Surrogate-model predictions

We ran surrogate HSE on Y_Hf–Li_i in monoclinic HfO2 [P21/c, no. 14] and found that its binding energy of the complex for Y_Hf^{×} + Li_i^{•} ⇌ (Y_Hf–Li_i)^{•} (positive = bound) is 0.13 eV.